Values estimated by a neural network for possibly hypothetical materials (not simulated directly).

non-crystalline yttrium magnesium lanthanum oxide (Y0.48Mg0.47La0.05O1.265) | ML-r²SCAN+rVV10 (remark: a learned potential made the glass) | per-atom formation energy: -3.4 eV per atom
non-crystalline tantalum titanium lanthanum oxide (Ta0.46Ti0.28La0.26O2.1) | ML-r²SCAN+rVV10 (remark: a learned potential made the glass) | per-atom formation energy: -3.3 eV per atom